# Estimates from a network trained on simulations for possibly hypothetical materials (not first-principles results)

crystal  theory  shortest distance across [Å]
Cmmm Ta5B6(010)/Fm-3m CaF2(111) junction  ML-r²SCAN+rVV10  2.11
F-43m HoNiSb(110) on Im-3m W(100)  ML-r²SCAN+rVV10  2.50
Fm-3m Au(111)/P4/nmm LaSF(001) junction  ML-r²SCAN+rVV10  2.62
Fm-3m NaBr(100) on R-3m Ca2PI(10-14)  ML-r²SCAN+rVV10  2.92
R3m MoS2(0001) on I41/a CaZnF4(112)  ML-r²SCAN+rVV10  2.84
Fm-3m HoAs(100)/C2/c Li3TaO4(001) junction  ML-r²SCAN+rVV10  2.29
Pm-3m PrHg(110)/R-3m Bi2GeTe4(0001) junction  ML-r²SCAN+rVV10  2.95
Cmcm Hf3AlN(010) on Fd-3m YNi2(100)  ML-r²SCAN+rVV10  2.35
R-3 ZnPdF6(0001)/Pnma PbBr2(001) junction  ML-r²SCAN+rVV10  2.39
F-43m NiMnSb(110)/P63/m Ti3Se4(10-10) junction  ML-r²SCAN+rVV10  2.44
Pm-3m RbCaF3(100) on P31c Ge3N4(10-10)  ML-r²SCAN+rVV10  1.82
P63/mmc Mg(0001)/P63mc AlN(11-20) junction  ML-r²SCAN+rVV10  2.08
P-3m1 Co2AlSi2(11-20)/I-42m V3S(110) junction  ML-r²SCAN+rVV10  2.29
P42/nmc HfO2(100)/C2/c BiVO4(010) junction  ML-r²SCAN+rVV10  2.16
Fm-3m SrS(100)/Pm-3m TmTl(110) junction  ML-r²SCAN+rVV10  2.77
P42/mnm CrO2(110)/P63mc ZnO(0001)A junction  ML-r²SCAN+rVV10  1.85
Fm-3m Rh(100)/P-6m2 MoP(10-11) junction  ML-r²SCAN+rVV10  2.29
P-3m1 MgCl2(0001)/P63/mmc AgCoO2(10-10) junction  ML-r²SCAN+rVV10  3.14
F-43m GaSb(110)/R-3m LiPb(10-11) junction  ML-r²SCAN+rVV10  2.71
Fm-3m LiBr(100)/P2/c LuTaO4(11-1) junction  ML-r²SCAN+rVV10  1.86
Fm-3m CaTe(100)/R3m RbIO3(11-20) junction  ML-r²SCAN+rVV10  2.33
P63/mmc NbSe2(0001)/Pnnm CrB4(100) junction  ML-r²SCAN+rVV10  2.26
P-6m2 WN(0001)/Pm-3m TmAu(111) junction  ML-r²SCAN+rVV10  2.64
Pnma Ca2Si(001)/Fm-3m RbCl(100) junction  ML-r²SCAN+rVV10  2.90